ML estimates for real and hypothetical materials:

ZnBaSi2As4 (space group I-4)
functional: ML-DFT-r2SCAN
hole effective mass mp*: 0.38 m0

rhombohedral Mg₃CdSe₃O (space group R3m, no. 160), carriers: both
functional: ML-HSE06 with spin-orbit coupling where it matters, averaged at 300 K, over all directions
HSE06 mean hole effective mass mh*: 0.97 m0